As-Te glass (47 at.% Te, balance As) by ML-r2SCAN+D3 (remark: a learned potential made the glass) => ΔE_f 0.1 eV per atom
Te-Si glass (17 at.% Si, balance Te) by ML-r2SCAN+D3 (remark: a learned potential made the glass) => ΔE_f 0.1 eV per atom
Te-As-Si-Se-Ge glass (27 at.% As, 14 at.% Si, 12 at.% Se and 11 at.% Ge, balance Te) by ML-r2SCAN+D3 (remark: a learned potential made the glass) => ΔE_f 0.0 eV per atom
Si20.3Ti12.7Mg3.3O52.2N11.5 glass by ML-r2SCAN (remark: a learned potential made the glass) => ΔE_f -2.6 eV per atom
amorphous Y59Ta27Sb14 oxide by ML-r2SCAN (remark: a learned potential made the glass) => ΔE_f -3.2 eV per atom
S-As glass (29 at.% As, balance S) by ML-r2SCAN+D3 (remark: a learned potential made the glass) => ΔE_f 0.0 eV per atom
Mg28.8Si16.2O42.9N12.1 glass by ML-r2SCAN (remark: a learned potential made the glass) => ΔE_f -2.5 eV per atom
amorphous As66Sb8Se22S4 by ML-r2SCAN+D3 (remark: a learned potential made the glass) => ΔE_f 0.1 eV per atom
amorphous Ga11Ge9Se80 by ML-r2SCAN+D3 (remark: a learned potential made the glass) => ΔE_f -0.2 eV per atom
Si20.1Ta9.4La5.2O52.9N12.4 glass by ML-r2SCAN (remark: a learned potential made the glass) => ΔE_f -2.6 eV per atom
amorphous Ge29Si14Se44As13 by ML-r2SCAN+D3 (remark: a learned potential made the glass) => ΔE_f -0.1 eV per atom
aluminum strontium silicon oxide glass (Al0.46Sr0.44Si0.1O1.33) by ML-r2SCAN (remark: a learned potential made the glass) => ΔE_f -3.2 eV per atom
Te-Sb-As glass (33 at.% Sb and 6 at.% As, balance Te) by ML-r2SCAN+D3 (remark: a learned potential made the glass) => ΔE_f 0.0 eV per atom
S-Se-Si glass (35 at.% Se and 21 at.% Si, balance S) by ML-r2SCAN+D3 (remark: a learned potential made the glass) => ΔE_f -0.3 eV per atom
Ge24Y11.8O61N3.2 glass by ML-r2SCAN (remark: a learned potential made the glass) => ΔE_f -2.5 eV per atom
scandium silicon magnesium oxide glass (Sc0.49Si0.42Mg0.09O1.665) by ML-r2SCAN (remark: a learned potential made the glass) => ΔE_f -3.3 eV per atom